Estimates for ideal, clean interfaces

{"compound": "Pm-3m PrCd(100) on Pbcn Rh2O3(100)", "method": "ML-estimated r²SCAN+rVV10", "remark": "this method failed a lab check: work of separation", "work of separation W_sep [J/m^2]": 4.61}
{"compound": "MoTe2 (0001) (P6_3/mmc) with a ZrW2 (111) (Fd-3m) overlayer", "method": "ML-estimated r²SCAN+rVV10", "remark": "this method failed a lab check: work of separation", "work of separation W_sep [J/m^2]": 1.74}
{"compound": "BiAlO3 (11-20) (R3c) with a CaF2 (110) (Fm-3m) overlayer", "method": "ML-estimated r²SCAN+rVV10", "work of separation W_sep [J/m^2]": 1.18}
{"compound": "PdGe (111) (Pnma) with a TiN (100) (Fm-3m) overlayer", "method": "ML-estimated r²SCAN+rVV10", "work of separation W_sep [J/m^2]": 1.5}